Machine-learning estimates, not calculations

{"formula": "FeNi3 (100) (Pm-3m)/CuAu (110) (P4/mmm) junction", "xc": "ML-r2SCAN+rVV10", "W_sep [J/m2]": 3.47}